Estimates, from a fitted model

For each compound: ML-estimated bandgap [eV]; ML-estimated modulus of compression [GPa]; ML-estimated temperature of fusion [K]; ML-estimated Debye temperature θ_D [K]; ML-estimated thermal conductivity [W/(m K)]
Cs₂SnBr₁.₂Cl₄.₈ is 4.12 10.4 788 128 0.65
Sn₃In₂Tl₆Hf₃S₁₅ is 1.51 39.0 1145 194 0.61
Cl₀.₈₅F₀.₁₅ is 3.35 6.3 168 153 0.98
GePtSe₃ is 1.42 31.5 1078 186 4.22
PbTe₀.₈₃Se₀.₁₇ is 0.24 43.1 1173 167 1.41
WSe₁.₅S₀.₅ is 1.76 54 1609 240 27.9
Ca₀.₈₇La₀.₁₃SnO₃ is 4.60 168 2130 549 3.35
AsBS₄ is 2.67 17.7 777 241 4.45